# Estimates from a network trained on simulations (not first-principles results)

Compound	Theory	Remark	Ideal work of separation (W$_{sep}$) [J m-2]
interface between titanium nitride (001) and Hf-ended hafnium diboride (0001)	ML-r2SCAN+rVV10	this method failed a lab check	2.9